Estimates, from a fitted model

Each compound, then its ML-estimated shear modulus [GPa]
Fe2SnRu | 68
InS2 | 23
Ca2.99Mg0.01Fe1.96Al0.04Si3S12 | 23
NaZr2BO6 | 66
SrICl | 14
SiO0.061C0.956B0.015 | 160
Re0.97Br0.03 (P6_3/mmc, no. 194) | 160
Mg3Ga2Si3O12 | 80
Fe4Sn1.49Sb10.51 | 55
Ba2Y8Si7 | 41
Yb(AlSe)2 | 33
Na2TeCrS6 | 13
TiCdNi2Sb2 | 46
Au0.84Ru0.16 (Fm-3m, no. 225) | 34
ErCd | 31
Ba3Na3AlP4 | 22
Se0.39Ge0.61 | 19
Tb2GaNi2 | 37
CeV7B2S10 | 58
Er2CoTe2S2O14 | 32
Fe2Ge | 50
Zn2Ge (Fm-3m, no. 225) | 34
MoCl4 | 9
YSi2B2 | 80